TlRbSe (P4/nmm) / ML-r2SCAN+rVV10 shifted to the HSE06 gap / birefringence Δn at 589 nm: 0.45
Zn3Sr6K7Sb6P3 (Pbam) / ML-r2SCAN+rVV10 shifted to the HSE06 gap / birefringence Δn at 589 nm: 0.47
PdRaF4 (Cmc21) / ML-r2SCAN shifted to the HSE06 gap / birefringence Δn at 589 nm: 0.128
C12H12DyNaO12 (C2221) / ML-r2SCAN+rVV10 shifted to the HSE06 gap / birefringence Δn at 589 nm: 0.240
CaLiAgBr4 (Imma) / ML-r2SCAN+rVV10 shifted to the HSE06 gap / birefringence Δn at 589 nm: 0.0236
SiHSF (Pm) / ML-r2SCAN+rVV10 shifted to the HSE06 gap / birefringence Δn at 589 nm: 0.203
AlRbNi2SeS3 (P1) / ML-r2SCAN shifted to the HSE06 gap / birefringence Δn at 589 nm: 0.53
OsTlNa2Br6Cl2 (P2/m) / ML-r2SCAN+rVV10 shifted to the HSE06 gap / birefringence Δn at 589 nm: 0.76
TlV3Tc2P6O24 (P1) / ML-r2SCAN+U shifted to the HSE06 gap / birefringence Δn at 589 nm: 0.138
TlAgI2Cl2 (C2/c) / ML-r2SCAN+rVV10 shifted to the HSE06 gap / birefringence Δn at 589 nm: 0.93
Rb3AsS4 (Pnma) / ML-r2SCAN+rVV10 shifted to the HSE06 gap / birefringence Δn at 589 nm: 0.0243
K2Na2B10O17 (C2/c) / ML-r2SCAN shifted to the HSE06 gap / birefringence Δn at 589 nm: 0.037